Surrogate-model predictions for possibly hypothetical materials (not calculations):

At the ML-r2SCAN level, amorphous Ti₄₈Ni₁₉Si₁₈P₁₅ (at.%) (remark: a learned potential made the glass) shows a volumetric mass density of 5.2 g/cm^3.

According to ML-r²SCAN+rVV10, amorphous B69Ti19Ge12 oxide (remark: a learned potential made the glass) has a volumetric mass density of 2.5 g/cm^3.

At the ML-r2SCAN level, amorphous Nb₅₄Zr₄₆ (at.%) (remark: a learned potential made the glass) shows a volumetric mass density of 7.4 g/cm^3.

According to ML-r²SCAN+rVV10, amorphous Al₁₇Ge₈Te₇₀Se₅ (at.%) (remark: a learned potential made the glass) has a volumetric mass density of 5.1 g/cm^3.

At the ML-r²SCAN+rVV10 level, amorphous Al₀.₆₂La₀.₃₈O₀.₇₉₇N₀.₄₆₈ (remark: a learned potential made the glass) shows a volumetric mass density of 4.7 g/cm^3.

At the ML-r²SCAN+rVV10 level, amorphous (HfO₂)₀.₄₉₅(WO₃)₀.₄₀₇(La₂O₃)₀.₀₉₉ (remark: a learned potential made the glass) shows a volumetric mass density of 7.2 g/cm^3.

According to ML-r²SCAN+rVV10, amorphous Sb₇Te₁₆Se₇₇ (at.%) (remark: a learned potential made the glass) has a volumetric mass density of 4.7 g/cm^3.

At the ML-r²SCAN+rVV10 level, amorphous (SiO₂)₀.₆₇₅(Na₂O)₀.₁₇₂(K₂O)₀.₁₅₂ (remark: a learned potential made the glass) shows a volumetric mass density of 2.3 g/cm^3.

At the ML-r²SCAN+rVV10 level, amorphous (SiO₂)₀.₈₃₇(K₂O)₀.₁₆₃ (remark: a learned potential made the glass) shows a volumetric mass density of 2.2 g/cm^3.

According to ML-r2SCAN, amorphous Ca₇₃Fe₁₅W₁₂ (at.%) (remark: a learned potential made the glass) has a volumetric mass density of 2.7 g/cm^3.

At the ML-r2SCAN level, amorphous Fe₇₁Ta₁₃Co₃B₁₃ (at.%) (remark: a learned potential made the glass) shows a volumetric mass density of 9.4 g/cm^3.

At the ML-r²SCAN+rVV10 level, amorphous Ge₂₄Si₄₃S₃₃ (at.%) (remark: a learned potential made the glass) shows a volumetric mass density of 3.0 g/cm^3.

According to ML-r²SCAN+rVV10, amorphous (Ta₂O₅)₀.₅₆₂(TiO₂)₀.₂₃₄(GeO₂)₀.₂₀₃ (remark: a learned potential made the glass) has a volumetric mass density of 6.7 g/cm^3.

At the ML-r²SCAN+rVV10 level, amorphous Ge₂₄As₃₃Te₂₈S₁₅ (at.%) (remark: a learned potential made the glass) shows a volumetric mass density of 4.7 g/cm^3.

According to ML-r²SCAN+rVV10, amorphous (SiO₂)₀.₆₅₈(B₂O₃)₀.₂₀₈(Al₂O₃)₀.₁₃₄ (remark: a learned potential made the glass) has a volumetric mass density of 2.2 g/cm^3.

According to ML-r²SCAN+rVV10, amorphous Hf₀.₈₆Nb₀.₁₄O₀.₈₂₈N₀.₈₂₈ (remark: a learned potential made the glass) has a volumetric mass density of 9.5 g/cm^3.

According to ML-r²SCAN+rVV10, amorphous Si₀.₉₂Mg₀.₀₈O₁.₅₄₃N₀.₂₅₁ (remark: a learned potential made the glass) has a volumetric mass density of 2.4 g/cm^3.

According to ML-r²SCAN+rVV10, amorphous (Ga₂O₃)₀.₂₂(ZrO₂)₀.₃₁₇(MgO)₀.₃₀₅(ZnO)₀.₁₅₉ (remark: a learned potential made the glass) has a volumetric mass density of 4.8 g/cm^3.

According to ML-r²SCAN+rVV10, amorphous (SnO₂)₀.₅₉₄(ZnO)₀.₃₀₂(In₂O₃)₀.₀₄₂(ZrO₂)₀.₀₆₂ (remark: a learned potential made the glass) has a volumetric mass density of 6.4 g/cm^3.

According to ML-r²SCAN+rVV10, amorphous (SiO₂)₀.₅₁(ZnO)₀.₄₉ (remark: a learned potential made the glass) has a volumetric mass density of 3.5 g/cm^3.

At the ML-r²SCAN+rVV10 level, amorphous (HfO₂)₀.₆₁₅(SiO₂)₀.₂₈₆(Y₂O₃)₀.₀₉₉ (remark: a learned potential made the glass) shows a volumetric mass density of 6.9 g/cm^3.

According to ML-r²SCAN+rVV10, amorphous (SiO₂)₀.₇₇₅(P₂O₅)₀.₁₅₆(TiO₂)₀.₀₆₉ (remark: a learned potential made the glass) has a volumetric mass density of 2.4 g/cm^3.

At the ML-r²SCAN+rVV10 level, amorphous (B₂O₃)₀.₅₇₁(HfO₂)₀.₃₁₉(Al₂O₃)₀.₁₀₉ (remark: a learned potential made the glass) shows a volumetric mass density of 3.7 g/cm^3.

At the ML-r²SCAN+rVV10 level, amorphous Ta₈₆Ag₇Bi₇ (at.%) (remark: a learned potential made the glass) shows a volumetric mass density of 15.1 g/cm^3.